Neural-network predictions for real and hypothetical materials (not simulated directly)

[ML-r²SCAN+rVV10] a-Ba₂₅.₂Ta₁₄.₂O₆₀.₆ (remark: a learned potential made the glass): formation energy relative to the pure elements = -3.2 eV per atom
[ML-r²SCAN+rVV10 with HSE06 band edges] NiTe₂/ML h-BN contact (remark: this method failed a lab check): electron Schottky barrier = 3.4 eV
[ML-DFT (r2SCAN)] Ca₆As₂ON (space group P4/mmm): free-carrier plasma frequency = 2.8 eV
[ML-DFT (r2SCAN)] Sr₃Si₄B₂Pd₃Au₃ (space group I-4m2): heat of formation = -0.5 eV per atom
[ML-r²SCAN+rVV10] amorphous Si46B41La13 oxide (remark: a learned potential made the glass): Young modulus = 50 GPa
[ML-DFT (r2SCAN)] α-Cr, dilute Mg impurity: solution energy relative to the elemental solute = 1.3 eV
[ML-r²SCAN, averaged at 300 K, over all directions] Tl₃Pa₅Li₂O₁₅ (space group Pm-3m): average hole effective mass = 1.2 mₑ
[ML-r²SCAN with HSE06 band edges] YCu₅/6H-SiC (000-1) (remark: this method failed a lab check): electron Schottky barrier = 1.7 eV
[ML-DFT (r2SCAN)] MgIn₂O (space group P6₃/mmc): room-temperature resistivity = 21 micro-ohm cm
[ML-DFT (r2SCAN)] a-Mg₁₇.₂Si₁₀.₉Ti₁₀.₉O₆₀.₉ (remark: a learned potential made the glass): static dielectric constant = 12
[ML-hybrid DFT (HSE06)] GaSeBr₇ (space group I4mm): estimated band gap = 3.0 eV
[ML-r²SCAN+rVV10] CuMgO₄H₄ (space group P2₁/c), (010) surface: ionization potential (IP) = 4.5 eV
[ML-DFT (r2SCAN)] Na₂Ge₂O₅ (space group Ccc2): mean κ_lat at 300 K with no phonon–isotope scattering (r2SCAN phonon BTE) = 2.8 W/mK
[ML-r²SCAN+rVV10] amorphous Sr63H27N10 at 1.966 g/cm³ (remark: a learned potential made the glass): formation energy relative to the pure elements = -0.5 eV per atom
[ML-r²SCAN+rVV10] I4/mcm W5Si3(110) on I4/mcm Ta2B(101) (remark: this method failed a lab check): work per unit area to separate the interface into two free surfaces = 5.2 J/m²
[ML-DFT (r2SCAN)] Sr3Si (space group Pm-3m), (110) surface: WF = 2.2 eV
[ML-r²SCAN with hybrid band edges] Ta₀.₈B₀.₂O₂.₃/Ge stack (remark: a learned potential made the glass; this method failed a lab check): CBO (Ta₀.₈B₀.₂O₂.₃ relative to Ge) = 1.6 eV
[ML-DFT (r2SCAN)] Sc₂ZnS₄ (space group Pnma), (101) surface: ionization potential (IP) = 6.0 eV
[ML-HSE06 with spin–orbit coupling] InGaAs (In fraction 0.1875)–InAsP (P fraction 0.8125) heterointerface, (110) orientation, at the in-plane lattice constant of AlP₀.₆₂₅Sb₀.₃₇₅ (remark: this method failed a lab check): valence band discontinuity ΔE_v (positive if higher in In₀.₁₈₇₅Ga₀.₈₁₂₅As) = 0.2 eV
[ML-r²SCAN+rVV10] BiSn₄Ga₂Ti₂Sc₃Te₁₆ (space group P-1): effective mass of holes = 0.7 mₑ
[ML-r²SCAN+rVV10 with HSE06 band edges] cubic Cu (100) on a cubic AlAs (110) substrate (remark: this method failed a lab check): electron Schottky barrier = 0.9 eV
[ML-DFT (r2SCAN)] Mn₄ZnMgS₈ (space group I-4m2), (001) surface: WF = 5.6 eV
[ML-DFT (r2SCAN)] CrHf₃N₄ (space group Pm-3m): elastic shear modulus = 171 GPa
[ML-r²SCAN+rVV10 with HSE06 band edges] Sr3BiN (space group Pm-3m), Sn on Bi's site (remark: further charges may be stable): (+/0) charge transition level above the VBM = 0.0 eV